Surrogate-model predictions

| crystal | method | work of separation [J/m²] |
|---|---|---|
| I41md NbP(101) on Immm V3B4(110) | surrogate r2SCAN+rVV10 | 3.56 |